Within ML-r2SCAN meta-GGA, Zr2Nb3Ge2Pd2 [Pm-3n] is found to have a vibrational Helmholtz energy A_vib at 1000 K of -408 meV/atom.

Within ML-r2SCAN meta-GGA, intermetallic CsRbBaSn [P-3, no. 147] is found to have a vibrational Helmholtz energy A_vib at 1000 K of -648 meV/atom.

GaGeSbS [P3m1, no. 156] was studied in ML-r²SCAN+rVV10, where its vibrational Helmholtz energy A_vib at 1000 K equals -408 meV/atom.

intermetallic YNiAl11 [C2/m, no. 12] was studied in ML-r2SCAN meta-GGA, where its vibrational Helmholtz energy A_vib at 1000 K equals -311 meV/atom.

PbFCl [Pnma, no. 62] was studied in ML-r²SCAN+rVV10, where its vibrational Helmholtz energy A_vib at 1000 K equals -463 meV/atom.

C2H6MnO6Ta2 [P-1, no. 2] was studied in ML-r²SCAN+rVV10, where its vibrational Helmholtz energy A_vib at 1000 K equals -50 meV/atom.

Within ML-r²SCAN+U, RbBiF4 [R-3m] is found to have a vibrational Helmholtz energy A_vib at 1000 K of -405 meV/atom.

Y2NbVP4O16 [C2, no. 5] was studied in ML-r²SCAN+U, where its vibrational Helmholtz energy A_vib at 1000 K equals -157 meV/atom.